## Mg2 S3 Sr1 [P3̄m1, no. 164], nitrogen-for-sulfur substitution
ML-HSE06 results
remark: further charges may be stable
(0/1-) level relative to the valence band maximum: 0.99 eV

## Zn4GeTe5 [P3m1], Al on Ge's site
ML-HSE06 results
remark: further charges may be stable
(0/1-) level relative to the valence band maximum: 1.23 eV

## CaTiTeO6 [P312], F on Te's site
ML-r2SCAN with HSE06 band edges results
remark: further charges may be stable
(0/1-) level relative to the valence band maximum: 2.22 eV

## N3 Na1 Si2 [Imm2, no. 44], silicon-on-nitrogen antisite defect
ML-HSE06 results
remark: further charges may be stable
(0/1-) level relative to the valence band maximum: 2.81 eV

## Ge2ON2 [Cmc21], Ge on N's site
ML-HSE06 results
remark: further charges may be stable
(0/1-) level relative to the valence band maximum: 2.76 eV

## Ba4 Mo1 O14 Si1 W2 [P1̄, no. 2], silicon-on-molybdenum antisite defect
ML-PBE0 results
remark: further charges may be stable
(0/1-) level relative to the valence band maximum: 1.85 eV

## Ag3MgF6 [P21/c], O on F's site
ML-HSE06 results
remark: further charges may be stable
(0/1-) level relative to the valence band maximum: 1.63 eV

## Ca1 Li2 O4 Ti1 [I4̄2m, no. 121], lithium self-interstitial
ML-DD-RSH-CAM results
remark: further charges may be stable
(0/1-) level relative to the valence band maximum: 7.24 eV

## Ga10 Mg3 P16 Sn3 [P4̄3n, no. 218], germanium-for-phosphorus substitution
ML-DD-RSH-CAM results
remark: further charges may be stable
(0/1-) level relative to the valence band maximum: 0.54 eV

## Cr16 O88 Ta15 V1 [R3m, no. 160], molybdenum-for-vanadium substitution
ML-DD-RSH-CAM results
remark: further charges may be stable
(0/1-) level relative to the valence band maximum: 4.25 eV

## Al1 Ba1 Ca2 F1 O4 [I4/mcm, no. 140], oxygen monovacancy
ML-DD-RSH-CAM results
remark: further charges may be stable
(0/1-) level relative to the valence band maximum: 7.44 eV

## Cd1 Gd2 S4 [Fd3̄m, no. 227], gadolinium monovacancy
ML-HSE06 results
remark: further charges may be stable
(0/1-) level relative to the valence band maximum: 0.94 eV

## O3 Sb2 [Pccn, no. 56], hafnium-for-antimony substitution
ML-DD-RSH-CAM results
remark: further charges may be stable
(0/1-) level relative to the valence band maximum: 3.40 eV

## Al2 Cd3 S10 Se2 Y4 [P2₁2₁2₁, no. 19], cadmium-on-sulfur antisite defect
ML-DD-RSH-CAM results
remark: further charges may be stable
(0/1-) level relative to the valence band maximum: 3.06 eV

## Cr1 Fe1 O3 [R3̄, no. 148], phosphorus-for-chromium substitution
ML-r2SCAN with HSE06 band edges results
remark: further charges may be stable
(0/1-) level relative to the valence band maximum: 3.03 eV

## Cu3 Nb1 S4 [P4̄3m, no. 215], magnesium-for-copper substitution
ML-r2SCAN with HSE06 band edges results
remark: further charges may be stable
(0/1-) level relative to the valence band maximum: 2.45 eV